Estimates for ideal, clean interfaces

crystal & method & remark & work of separation [J/m²] \\
\hline
film of chalcopyrite CuBS$_2$ (101) on HfO$_2$ (010) (Pbca) & ML-estimated r2SCAN+rVV10 & - & 1.44 \\
film of cubic Sc$_3$InN (100) on matlockite-type NdOCl (001) & ML-estimated r2SCAN+rVV10 & this method failed a lab check: work of separation & 0.65 \\
film of rhombohedral Bi$_2$GeTe$_4$ (0001) on trigonal TiS$_2$ (0001) & ML-estimated r2SCAN+rVV10 & - & 0.27 \\
film of monoclinic TaS$_3$ (10$\bar{1}$) on B2 SmRh (110) & ML-estimated r2SCAN+rVV10 & - & 2.02 \\
R-3 MgPdF6(0001) on P42/mnm ZnF2(101) & ML-estimated r2SCAN+rVV10 & - & 0.28 \\
film of monoclinic Ni$_3$Sn$_4$ (100) on cubic ZrRh$_3$ (110) & ML-estimated r2SCAN+rVV10 & - & 3.52 \\
film of orthorhombic SrSnO$_3$ (010) on cubic GaP (100) & ML-estimated r2SCAN+rVV10 & - & 1.5 \\
film of cubic Pd$_3$Sn (100) on orthorhombic YGe$_3$ (010) & ML-estimated r2SCAN+rVV10 & - & 4.04 \\
V(110) on Mo-ended Mo3Si(001) (A15 structure) & ML-estimated r2SCAN+rVV10 & this method has passed no lab check, and failed one on pairs that react & 5.16 \\
film of orthorhombic YSi (001) on hexagonal Pt$_2$Ge (10$\bar{1}$0) & ML-estimated r2SCAN+rVV10 & - & 3.19 \\
Pnma ZrPtGe(100) on Cmc21 Bi2GeO5(100) & ML-estimated r2SCAN+rVV10 & this method failed a lab check: work of separation & 3.85 \\
film of MAX-phase Zr$_2$InN (0001) on cubic Xe (111) & ML-estimated r2SCAN+rVV10 & this method failed a lab check: work of separation & 0.25 \\
P63/mmc Pm(0001) on Fm-3m MgS(100) & ML-estimated r2SCAN+rVV10 & this method failed a lab check: work of separation & 1.22 \\
film of body-centered cubic Ta (110) on rhombohedral Ni$_3$C (11$\bar{2}$3) & ML-estimated r2SCAN+rVV10 & - & 5.43 \\
film of cubic La (111) on trigonal CaMg$_2$Bi$_2$ (0001) & ML-estimated r2SCAN+rVV10 & this method failed a lab check: work of separation & 1.46 \\
film of hexagonal Be (0001) on trigonal CaSb$_2$O$_6$ (11$\bar{2}$0) & ML-estimated r2SCAN+rVV10 & this method failed a lab check: work of separation & 3.52 \\
film of cubic ZrRh$_3$ (100) on tetragonal CuInSe$_2$ (101) & ML-estimated r2SCAN+rVV10 & this method failed a lab check: work of separation & 2.6 \\
film of cubic LaCd (110) on fcc Cu (111) & ML-estimated r2SCAN+rVV10 & - & 2.48 \\
film of ε-Ni$_3$N (11$\bar{2}$1) on rhombohedral RbDyS$_2$ (0001) & ML-estimated r2SCAN+rVV10 & this method failed a lab check: work of separation & 0.45 \\
film of cubic ZrB$_{12}$ (111) on monoclinic Ga$_4$GeO$_8$ (20$\bar{1}$) & ML-estimated r2SCAN+rVV10 & this method failed a lab check: work of separation & 1.25 \\
film of orthorhombic YSi (001) on trigonal HfS$_2$ (0001) & ML-estimated r2SCAN+rVV10 & this method failed a lab check: work of separation & 0.93 \\
film of cubic ScAl$_3$ (110) on hexagonal MoS$_2$ (0001) & ML-estimated r2SCAN+rVV10 & this method failed a lab check: work of separation & 0.93 \\
film of hexagonal close-packed Os (10$\bar{1}$0) on tetragonal YSi$_2$ (001) & ML-estimated r2SCAN+rVV10 & - & 4.7 \\
film of orthorhombic K$_2$SO$_4$ (100) on rhombohedral CrCl$_3$ (0001) & ML-estimated r2SCAN+rVV10 & - & 0.2 \\
R-3 MgPSe3(0001) on Fm-3m KCl(110) & ML-estimated r2SCAN+rVV10 & - & 0.21 \\
film of orthorhombic FeB (001) on orthorhombic PdGe (011) & ML-estimated r2SCAN+rVV10 & - & 2.22 \\
Si-terminated 312 MAX-structured Ti$_3$SiC$_2$ (0001) with a CuZn (110) overlayer & ML-estimated r2SCAN+rVV10 & this method has passed no lab check, and failed one on pairs that react & 2.69 \\
film of tetragonal Ti$_5$Se$_4$ (110) on tetragonal MoB (001) & ML-estimated r2SCAN+rVV10 & - & 1.67 \\
Fm-3m Cu(111) on P42/m PdS(001) & ML-estimated r2SCAN+rVV10 & this method failed a lab check: work of separation & 2.07 \\
film of cubic RuSe$_2$ (100) on hexagonal LaSeF (10$\bar{1}$0) & ML-estimated r2SCAN+rVV10 & - & 0.71 \\
P42/mnm RuO2(100) on Fm-3m PbTe(100) & ML-estimated r2SCAN+rVV10 & this method failed a lab check: work of separation & 0.74 \\
film of orthorhombic Cr$_3$C$_2$ (001) on tetragonal NbRu (110) & ML-estimated r2SCAN+rVV10 & - & 5.32 \\